Estimates, from a fitted model

Columns: ML-estimated compression modulus [GPa]; ML-estimated shear modulus [GPa]; ML-estimated enthalpy of formation ΔH_f [eV/atom]
Ru0.99V0.01 is 320, 190, -0.02
NdFeAsO0.93F0.07 is 100, 49, -1.94
Nb0.3Ta0.7C0.99 is 330, 220, -0.75
Zn2Os2N7 (#227) is 210, 100, 0.25
Ca2BaCu2(BiO4)2 is 68, 44, -1.96
Cu4.98Ag0.02P4 is 110, 46, -0.14
Sr2Ni is 19, 7.6, -0.05
K3H6B is 15, 9, -0.36
ordered Ba0.2Sr0.8O is 90, 52, -3.01
Cl3Li7O2 is 50, 36, -2.08
SnRu is 140, 66, -0.19
Li4Mg3HgC4O14 is 76, 39, -2.09
NF is 4.2, 2.8, -0.45
Ni0.98Co0.02Cr2O4 is 190, 61, -2.09
Sb4Se10 (#2) is 20, 11, -0.16
LiClO3 is 27, 16, -0.78
Ru3O is 260, 90, -0.26
BiCaO3 is 110, 52, -2.05
ZnRhCuSn is 140, 48, -0.35
Al50N2 is 79, 34, -0.09
SrCo7O12 is 200, 90, -1.47
Lu1.7Tb0.3O3 is 160, 74, -3.89
NaAg3Rh2O6 is 110, 28, -0.74
In0.01Sn0.99 is 51, 18, -0.04